Surrogate-model predictions

bixbyite O3Sc2 (Ia-3, #206), N_i migration, singly negative by estimated DFT-r2SCAN -> migration barrier 1.51 eV
cubic In2O3, Ta–S complex (Ta_In–S_O) by estimated DFT-HSE06 (remark: shallow levels aren't counted) -> charge-state transition level (8+/4+) referenced to the VBM 0.35 eV
α-quartz GeO2, H–B complex (H_i–B_Ge) by ML-estimated DFT-HSE06 (remark: shallow levels aren't counted) -> charge-state transition level (1+/0) referenced to the VBM 0.57 eV
zinc-blende InP (F-43m, #216), Fe–F complex (Fe_i–F_i) by estimated DFT-HSE06 -> binding energy ((F_i–Fe_i) (q = +1) from F_i (q = 0) + Fe_i (q = +1), positive if bound) 0.88 eV